A fitted model's guesses

According to ML-r²SCAN with HSE06 band edges, a vacant O site in monoclinic Cd2BaTi3O9 (Pm) (in the growth regime where the defect forms most readily) (remark: further charges may be stable) has a formation energy ΔEf with the Fermi level at the center of the bandgap of -1.02 eV.
At the ML-r2SCAN level, tetragonal Ta2Ti2Zn2NiPd2 (I4/mmm) shows an estimated VBM–CBM gap of 0.00 eV.
At the ML-r²SCAN+rVV10 level, a CuAu(101)/Al2SiO5(001) (andalusite structure) stack (remark: this method failed a lab check) shows a work of separation (WoS) of 0.78 J/m^2.
At the ML-DD-RSH-CAM level, substitutional Hg on the O site in rhombohedral Sr2CuO2Br (R-3m) (remark: further charges may be stable) shows a (+1/0) CTL above the VBM of 2.62 eV.
According to ML-r²SCAN, from the Fermi surface, orthorhombic GdMgTi4 (Cmcm) has a ⟨ωp⟩ of 1.94 eV.
According to ML-r2SCAN, orthorhombic LiSi2P3 (Cmc2_1) has a hole effective mass of 0.73 m₀.
At the ML-r2SCAN level, hexagonal La2Ta4ZnCdInGe (P-6m2) shows a bulk modulus K of 105 GPa.
According to ML-r²SCAN+rVV10, ZnCa2Te3 (Cc) has a direction-averaged phonon thermal conductivity of the isotopically pure crystal at 300 K from the Boltzmann transport equation with r2SCAN of 1.13 W/m-K.
According to ML-r²SCAN+rVV10 with HSE06 band edges, substitutional Se on the Cl site in orthorhombic Be2Te7Cl6 (Pnnm) (remark: further charges may be stable) has a (0/−1) CTL above the VBM of 0.54 eV.
At the ML-r2SCAN level, a-SiO2/a-HfO2 (oxide layer: 75% Si + 25% Y) (remark: a learned potential made the glass; this method failed a lab check; the HfO2 is largely crystalline) shows a threshold voltage shift of -0.201 V.
According to ML-r2SCAN, an isolated Mn impurity in gold has a dissolution energy from the elemental solute of -0.88 eV.
According to ML-r²SCAN+rVV10, triclinic FrK5NdI3Br6 (P-1) has an E_form of -1.92 eV atom⁻¹.
At the ML-LDA level, monoclinic LiCeTaBe2B14 (P2) shows a bulk modulus K of 207 GPa.
According to ML-r²SCAN+rVV10 with HSE06 band edges, interstitial H in Rb3Nb2S4Br2Cl5 (Cc) (remark: further charges may be stable) has a (0/−1) CTL above the VBM of 1.31 eV.
At the ML model of a dielectric-dependent hybrid with spin–orbit coupling level, the β-Ga2O3/β-AlGaO3 heterojunction, pseudomorphic on β-Al1.25Ga0.75O3(−201) (remark: this method failed a lab check) shows a valence band discontinuity ΔEv (positive if higher in β-Ga2O3) of 0.22 eV.
According to ML-r²SCAN with HSE06's shift, amorphous arsenic-selenium-sulfur (36 at.% As, 30 at.% Se and 34 at.% S) (remark: a learned potential made the glass; this method failed a lab check) has an estimated Tauc gap of 1.79 eV.
According to ML-r2SCAN, SrZn2As2 (P-3m1) has a hole effective mass of 0.34 m₀.
According to ML-r2SCAN, triclinic NaPO2F2 (P-1) has a hole effective mass of 16.3 m₀.
At the ML-r²SCAN+rVV10 with HSE06 band edges level, SrHg(111) deposited on AlGaN2(100) [wurtzite (11-20)] (remark: this method failed a lab check) shows an electron injection barrier of 2.08 eV.
According to ML-r2SCAN, tetragonal YTiZr2P4(0 0 1) (I-4m2) has a surface energy σ of 0.82 J/m^2.
At the ML-r2SCAN level, monoclinic Li3In2PdO6 (C2/m) shows an E_form of -1.66 eV atom⁻¹.
According to ML-r2SCAN, orthorhombic Eu3IrC4 (C222) has a bulk modulus K of 78 GPa.
At the ML-r2SCAN level, hexagonal Ba3Zn3Co6Pt10 (P6/mmm) shows a plasma energy ħω_p of 3.04 eV.
According to ML-r2SCAN, a neutral vacant As site in tetragonal URe2As2PdRu2 (I4/mmm) (As-rich regime) has a ΔEf of 2.97 eV.
According to ML-DD-r²SCANH with spin-orbit coupling, LiNaSe (Pnma) has an estimated VBM–CBM gap of 4.49 eV.
At the ML-r²SCAN with HSE06 band edges level, a vacant As site in tetragonal CaGa2SiAs4 (I-42m) (remark: further charges may be stable) shows a (+1/0) CTL above the VBM of 0.61 eV.
At the ML-r²SCAN+rVV10 level, trigonal TmSeS (P-3) (remark: 4f levels left out) shows an estimated VBM–CBM gap of 0.99 eV.
At the ML-r²SCAN+rVV10 level, triclinic (Te4)(As2P6) (P-1) shows an estimated VBM–CBM gap of 0.40 eV.
According to ML-r2SCAN, Ca2Ir(OH)8 (P21/c) (remark: without LO-TO splitting) has a top zone-centre optical mode of 3775 1/cm.
At the ML-PBEsol level, tetragonal YAu2Ge2 (I4/mmm) shows an estimated VBM–CBM gap of 0.00 eV.
At the ML-r²SCAN+rVV10 level, amorphous silver-gallium-sulfur (26 at.% Ag, 19 at.% Ga and 55 at.% S) (remark: a learned potential made the glass) shows a formation energy relative to the pure elements of -0.41 eV atom⁻¹.
According to ML-r²SCAN+rVV10, tetragonal Na6Be3Al2Te8 (P4/mbm) has a conduction-band effective mass of 0.61 m₀.